amorphous As₅₂Se₃₈Sb₁₀ / ML-r²SCAN+D3 (remark: a learned potential made the glass) / estimated gap without tail states: 1.45 eV
amorphous Se₅₄Ge₂₅Te₁₅Si₆ / ML-r²SCAN+D3 (remark: a learned potential made the glass) / estimated gap without tail states: 1.48 eV
amorphous As41Ge11Te12Se36 / ML-r²SCAN+D3 (remark: a learned potential made the glass) / estimated gap without tail states: 1.42 eV
amorphous Te₆₈Sb₂₂Ge₁₀ / ML-r²SCAN+D3 (remark: a learned potential made the glass) / estimated gap without tail states: 0.91 eV
amorphous Si₀.₅₆La₀.₃₉Ti₀.₀₅OxNy (N/(N+O) = 0.23) / ML-HSE06 hybrid DFT (remark: a learned potential made the glass) / estimated gap with tail states: 4.00 eV
amorphous S₇₆Ge₁₄Se₆Te₄ / ML-HSE06 hybrid DFT (remark: a learned potential made the glass) / estimated gap without tail states: 2.84 eV
amorphous Te₆₉Mo₂₃Ga₈ / ML-HSE06 hybrid DFT (remark: a learned potential made the glass) / estimated gap without tail states: 1.51 eV
amorphous Te₅₃Se₂₉Ga₁₁Si₇ / ML-r²SCAN+D3 (remark: a learned potential made the glass) / estimated gap without tail states: 1.07 eV
amorphous Mg39Si37Sr17Y7 oxide / ML-r2SCAN meta-GGA (remark: a learned potential made the glass) / estimated gap with tail states: 4.26 eV
amorphous Si₀.₈₆Sc₀.₁₄OxNy (N/(N+O) = 0.08) / ML-HSE06 hybrid DFT (remark: a learned potential made the glass) / estimated gap with tail states: 5.00 eV
amorphous SiO₂-Sc₂O₃ (27.4 mol% Sc₂O₃, balance SiO₂) / ML-r2SCAN meta-GGA (remark: a learned potential made the glass) / estimated gap with tail states: 4.30 eV
amorphous Si₇₆Ga₁₃Te₁₁ / ML-r²SCAN+D3 (remark: a learned potential made the glass) / estimated gap without tail states: 1.56 eV
amorphous As46Sr41Al13 oxide / ML-HSE06 hybrid DFT (remark: a learned potential made the glass) / estimated gap with tail states: 4.76 eV
amorphous Sb₄₈Te₂₈Si₁₃As₈S₃ / ML-HSE06 hybrid DFT (remark: a learned potential made the glass) / estimated gap without tail states: 1.29 eV
amorphous Ge₀.₇₂Sc₀.₂₈OxNy (N/(N+O) = 0.23) / ML-r2SCAN meta-GGA (remark: a learned potential made the glass) / estimated gap with tail states: 2.95 eV
amorphous Mg78Al13Ti5Si4 oxide / ML-HSE06 hybrid DFT (remark: a learned potential made the glass) / estimated gap with tail states: 4.56 eV
amorphous Si11As15Se55Ge19 / ML-HSE06 hybrid DFT (remark: a learned potential made the glass) / estimated gap without tail states: 2.25 eV
amorphous P23Te77 / ML-HSE06 hybrid DFT (remark: a learned potential made the glass) / estimated gap without tail states: 1.17 eV
amorphous Si₀.₂₅Te₀.₇₅ / ML-HSE06 hybrid DFT (remark: a learned potential made the glass) / estimated gap without tail states: 1.66 eV
amorphous Te₇₉As₂₁ / ML-r²SCAN+D3 (remark: a learned potential made the glass) / estimated gap without tail states: 0.89 eV
amorphous As14Si5Ge5Se76 / ML-r²SCAN+D3 (remark: a learned potential made the glass) / estimated gap without tail states: 1.73 eV
amorphous Ge42Ga16Se34Te8 / ML-r²SCAN+D3 (remark: a learned potential made the glass) / estimated gap without tail states: 1.37 eV
amorphous Ge20As15Se65 / ML-HSE06 hybrid DFT (remark: a learned potential made the glass) / estimated gap without tail states: 2.34 eV
amorphous Ge41Si9Te30Se20 / ML-HSE06 hybrid DFT (remark: a learned potential made the glass) / estimated gap without tail states: 1.51 eV
amorphous Sc₂O₃-doped SiO₂ (17.6 mol% Sc₂O₃) / ML-r2SCAN meta-GGA (remark: a learned potential made the glass) / estimated gap with tail states: 4.33 eV
amorphous Ge22As11Se36Te31 / ML-r²SCAN+D3 (remark: a learned potential made the glass) / estimated gap without tail states: 1.27 eV
amorphous Al₀.₅₉Ga₀.₄₁OxNy (N/(N+O) = 0.13) / ML-r2SCAN meta-GGA (remark: a learned potential made the glass) / estimated gap with tail states: 3.01 eV
amorphous Al₀.₅₅Si₀.₂₅Ta₀.₂OxNy (N/(N+O) = 0.37) / ML-r2SCAN meta-GGA (remark: a learned potential made the glass) / estimated gap with tail states: 2.75 eV
amorphous As85Al11Ti4 oxide / ML-HSE06 hybrid DFT (remark: a learned potential made the glass) / estimated gap with tail states: 4.47 eV
amorphous Mg₀.₅₇Si₀.₄₃OxNy (N/(N+O) = 0.21) / ML-HSE06 hybrid DFT (remark: a learned potential made the glass) / estimated gap with tail states: 4.21 eV
amorphous Si46Y40Mg14 oxide / ML-r2SCAN meta-GGA (remark: a learned potential made the glass) / estimated gap with tail states: 4.58 eV
amorphous Ge₃₆As₂₇Se₂₁Si₁₆ / ML-r²SCAN+D3 (remark: a learned potential made the glass) / estimated gap without tail states: 1.35 eV